compound & functional & remark & electron barrier [eV] \\
\hline
tetragonal PrOCl(001) covered by hexagonal Ti₂AlC(0001) & ML-r2SCAN+rVV10 with HSE06 band edges & this method failed a lab check; 4f levels left out & 1.28 \\
cubic GaAs(110) covered by tetragonal NbTe₄(100) & ML-r2SCAN+rVV10 with HSE06 band edges & this method failed a lab check & 0.88 \\
cubic SrO(100) covered by fcc Co(100), fit 2 & ML-r2SCAN+rVV10 with HSE06 band edges & this method failed a lab check & 1.90 \\
hexagonal MoSe₂(0001) covered by tetragonal Ta₂B(101) & ML-r2SCAN+rVV10 with HSE06 band edges & this method failed a lab check & 0.50 \\
Pm-3m HfIr3(110) on P21/m V2O5(001) & ML-r2SCAN+rVV10 with HSE06 band edges & this method failed a lab check & 0.24 \\
I41/amd WB(001) on Fm-3m CrN(100) & ML-r2SCAN+rVV10 with HSE06 band edges & this method failed a lab check & 0.39 \\
I41md TaAs(001) on P4/nmm ThOS(001) & ML-r2SCAN+rVV10 with HSE06 band edges & this method failed a lab check & -0.21 \\
P4/mmm FePt(101) on Fd-3m Ge(100), fit 3 & ML-r2SCAN+rVV10 with HSE06 band edges & this method failed a lab check & 0.66 \\